Approximate values from a learned model for real and hypothetical materials (not first-principles results):

When the Pt3Ge (101)/platinum tetrafluoride (010) interface is calculated with ML-r2SCAN+rVV10 with HSE06 band edges (remark: this method failed a lab check), the Schottky barrier Φ_n is 1.22 eV.
When a (1 0 0) slab of Fe3Ga2 (space group P4/mbm) is calculated with ML-DFT-PBEsol, the work function Φ is 4.45 eV.
When Rb13Ag2P5 (space group P-3m1) is calculated with ML-r2SCAN+rVV10, the G-modulus is 8.5 GPa.
When gallium telluride monolayer supported on zirconium carbide (100) is calculated with ML-r2SCAN+rVV10 with HSE06 band edges (remark: this method failed a lab check), the Schottky barrier Φ_n is 0.49 eV.
We ran ML-r2SCAN+rVV10 on Pt(001) on Pd2Si(11−21) (Fe2P structure) (remark: this method failed a lab check) and found that its work of separation is 4.00 J/m^2.
When RbCaBe2(BO3)2F (space group P-31c) is calculated with ML-DFT (r2SCAN), the K_0 is 100 GPa.
When monolayer MoSSe (Se side down) on RhTe2 is calculated with ML-r2SCAN+rVV10, the work per unit area to rigidly separate the interface is 0.32 J/m^2.
When Ni on Zn's site in Zn2TeSe (space group I-42d) (in the growth that favours it most) is calculated with ML-r2SCAN+rVV10 with HSE06 band edges (remark: further charges may be stable), the formation energy (E_F = E_g/2) is 0.65 eV.
We ran ML-r2SCAN+rVV10 on a titanium trialuminide (112)/strontium pyroborate (001) junction (remark: this method failed a lab check) and found that its work of separation is 0.92 J/m^2.
We ran ML-DFT (r2SCAN) on BaBi2CuSe5 (space group P21/m) and found that its enthalpy of formation is -0.78 eV per atom.
We ran ML-DFT (r2SCAN) on Co4AsP3 (space group Pm) and found that its enthalpy of formation is -0.42 eV per atom.
We ran an ML model of a learned potential on a-Ge–Si–Sb–Te (28 at.% Ge, 30 at.% Si, 9 at.% Sb and 33 at.% Te) and found that its density ρ is 4.71 g/cm³.